Surrogate-model predictions for real and hypothetical materials (not simulated directly):

Calculations on As10Se82Te8 glass with ML-r2SCAN with HSE06's shift (remark: a learned potential made the glass; this method failed a lab check) yield a predicted Tauc gap of 1.3 eV.
With ML-r2SCAN with HSE06's shift, we obtain for As12Sb18Se21Te49 glass (remark: a learned potential made the glass; this method failed a lab check) a predicted Tauc gap of 0.7 eV.
Calculations on In14S15Si21Te50 glass with ML-r2SCAN with HSE06's shift (remark: a learned potential made the glass; this method failed a lab check) yield a predicted Tauc gap of 1.1 eV.
Calculations on amorphous La45Y38Ca17 oxynitride with 58% N with ML-r2SCAN with HSE06's shift (remark: a learned potential made the glass; this method failed a lab check) yield a predicted Tauc gap of 2.6 eV.